Surrogate-model predictions for materials that may not exist:

Task: estimate the ML-DFT (r2SCAN) result for a (021)-oriented ordered Hf0.8Ti1.2ZnCu surface in #65.
Answer: vacuum work function 3.9 eV

Q: What does ML-DFT (r2SCAN) give for InAg2 in #139?
A: The estimated electronic band gap is 0.0 eV.

Task: estimate the ML-r²SCAN+rVV10 result for Bi5SrO9 in #1 (remark: without LO-TO splitting).
Answer: maximum zone-center phonon frequency (no LO-TO splitting) 629 1/cm

Task: estimate the ML-r²SCAN+rVV10 result for amorphous Y50Mg50 oxide (remark: a learned potential made the glass).
Answer: dens. 4.3 g/cc

Task: estimate the ML-r²SCAN+rVV10 result for amorphous As29Se26Sc17Sb28 (remark: a learned potential made the glass).
Answer: formation energy E_f -0.4 eV/atom

Q: What does ML-DFT (r2SCAN) give for MnFe3Ni4Te2S8 in R-3m?
A: The estimated electronic band gap is 0.0 eV.

Q: What does ML-r²SCAN+rVV10 with HSE06 band edges give for CdS(110) [F-43m] covered by PtGe(101) [Pnma] (remark: this method failed a lab check)?
A: The n-SBH is 0.4 eV.

Q: What does ML-DFT (r2SCAN) give for PdSrP in #198?
A: The unscreened plasma frequency is 1.6 eV.

Task: estimate the ML-GW (G0W0 from r²SCAN) result for Hg12Ti16MgCa3O48 in #204.
Answer: estimated electronic band gap 3.0 eV

Q: What does ML-r²SCAN with hybrid band edges give for an amorphous GeO2/InGaAs2 stack (remark: a learned potential made the glass; this method failed a lab check)?
A: The electron injection barrier is 1.7 eV.

Task: estimate the ML-DFT (r2SCAN) result for amorphous SiO2–Na2O (73.4 mol% SiO2, 26.6 mol% Na2O) (remark: a learned potential made the glass).
Answer: low-frequency dielectric constant 5.7

Q: What does ML-r²SCAN with hybrid band edges give for an amorphous Al0.9In0.1O1.09N0.27/SiGe stack (remark: a learned potential made the glass; this method failed a lab check)?
A: The electron injection barrier is 1.0 eV.

Task: estimate the ML-RPBE result for the (011) surface of La3CoO7 in Cmcm.
Answer: E_ads(H) from RPBE -2.0 eV

Q: What does ML-r²SCAN with hybrid band edges give for an amorphous Zr0.8Nd0.2O1.9/4H-SiC stack (remark: a learned potential made the glass; this method failed a lab check; 4f levels left out)?
A: The electron injection barrier is 0.3 eV.

Q: What does ML-r²SCAN+rVV10 give for PtNbSe4 in #8?
A: The modulus of elasticity in shear is 22 GPa.

Q: What does ML-hybrid DFT (HSE06) give for substitutional Rh on the Al site (RhAl) in grossular (Al2Ca3Si3O12) (remark: further charges may be stable)?
A: The transition level ε(0/-1) measured from the VBM is 5.1 eV.